ML-DFT (r2SCAN) predicts that tetragonal potassium strontium calcium phosphide KSr₆Ca₄P₁₃ in P4/nmm, no. 129 (evaluated at temperature T = 300 K) has an isotopically pure lattice thermal conductivity of 1.94 W/(m K).